Machine-learning estimates, not calculations

Compound  Method  Remark  Interfacial work of separation [J m⁻²]
tetragonal Mn2Au (103) on tetragonal CuGaSe2 (110)  estimated r²SCAN+rVV10  this method failed a lab check: work of separation  1.51
cubic LuS (100) on cubic SrTiO3 (100)  estimated r²SCAN+rVV10  this method failed a lab check: work of separation  2.66
cubic InP (110) on tetragonal Ba2PbO4 (001)  estimated r²SCAN+rVV10  -  0.81
hexagonal Hf (10-11) on cubic LaPt2 (110)  estimated r²SCAN+rVV10  -  3.95
trigonal HfTe2 (0001) on tetragonal ZnF2 (110)  estimated r²SCAN+rVV10  this method failed a lab check: work of separation  0.3
tetragonal NbIr (110) on rhombohedral NaYS2 (0001)  estimated r²SCAN+rVV10  this method failed a lab check: work of separation  0.6
Cd(0001) on Al-ended Ti3AlC2(0001) (312 MAX structure)  estimated r²SCAN+rVV10  this method has passed no lab check, and failed one on pairs that react  1.5
Pt3Sn(111) on HfC(110) (rock salt structure)  estimated r²SCAN+rVV10  this method has passed no lab check, and failed one on pairs that react  4.09
tetragonal Ta2B (001) on hexagonal Co (0001)  estimated r²SCAN+rVV10  -  5.12
P6222 NbGe2(0001) on I-4 Ni3P(101)  estimated r²SCAN+rVV10  -  3.1
Pbca PdSe2(001) on P-43n Ag3PO4(100)  estimated r²SCAN+rVV10  -  0.77
Fm-3m HfN(100) on Fm-3m Cu(111)  estimated r²SCAN+rVV10  -  2.62
I4/mmm TaNi2(001) on P6/mmm CoSn(10-10)  estimated r²SCAN+rVV10  -  3.58
cubic ZrB12 (100) on cubic TbMg (110)  estimated r²SCAN+rVV10  -  3.19
F-43m InP(110) on Fm-3m K2Te(110)  estimated r²SCAN+rVV10  -  0.57
C2/c SrAl4O7(100) on P42/mnm MgF2(101)  estimated r²SCAN+rVV10  -  0.92
cubic Al (100) on cubic ZnSe2 (100)  estimated r²SCAN+rVV10  this method failed a lab check: work of separation  1.7
cubic SrF2 (110) on tetragonal RuIn3 (101)  estimated r²SCAN+rVV10  -  0.59
Y (0001)/ZrO2 (001) (baddeleyite type)  estimated r²SCAN+rVV10  this method failed a lab check: a work of adhesion's change between two substrates  2.4
monoclinic ScAl3N4 (010) [wurtzite (11-20)] on orthorhombic Ca2SnO4 (010)  estimated r²SCAN+rVV10  -  1.76
orthorhombic Nb5B6 (010) on HfO2 (010) (Pbca)  estimated r²SCAN+rVV10  this method failed a lab check: work of separation  2.9
hexagonal Pt2B (0001) on rhombohedral Sb (0001)  estimated r²SCAN+rVV10  -  1.67
cubic PrPt2 (110) on cubic HfC (100)  estimated r²SCAN+rVV10  -  2.58
cubic Pd3Sn (111) on cubic NdHg (111)  estimated r²SCAN+rVV10  -  2.72